# Neural-network predictions for known or invented materials (not calculations)

| Compound | Symmetry | System | Theory | Defect formation energy without geometry optimisation [eV] |
|---|---|---|---|---|
| Ga4SbAs3 | P-43m | neutral Ga vacancy, Ga-rich | ML-r2SCAN+rVV10 | 3.54 |
| EuCaSi | Pnma | neutral europium-site vacancy, at the Eu-rich extreme | ML-r2SCAN | 2.92 |
| TaMoMn₂ | Fm-3m | neutral molybdenum-site vacancy, at the Mo-rich extreme | ML-r2SCAN | 1.97 |
| MgPO₃ | C2/m | neutral magnesium-site vacancy, at the Mg-rich extreme | ML-r2SCAN+rVV10 | 9.5 |
| Sc2Ni2In | P4/mbm | neutral Ni vacancy, Ni-rich | ML-r2SCAN | 0.76 |
| Hf₅Zr₅Sb₈ | P6₃/mcm | neutral antimony-site vacancy, at the Sb-rich extreme | ML-r2SCAN | 3.06 |
| Zr6Au5Ga | P-6m2 | neutral Au vacancy, Au-rich | ML-r2SCAN | 2.22 |
| MnH₂₄C₃₀S₃N₁₁O₆ | P2₁/c | neutral oxygen-site vacancy, at the O-rich extreme | ML-r2SCAN | 3.64 |
| Ti4CrIn | C2/m | neutral In vacancy, In-rich | ML-r2SCAN | 2.89 |
| HfSnO4 | Pmn21 | neutral Hf vacancy, Hf-rich | ML-r2SCAN | 18.8 |
| MgCd₇Te₈ | F-43m | neutral magnesium-site vacancy, at the Mg-rich extreme | ML-r2SCAN+rVV10 | 4.26 |
| SrAl₂O(BO₃)₂ | R-3c | neutral oxygen-site vacancy, at the O-rich extreme | ML-r2SCAN | 6.9 |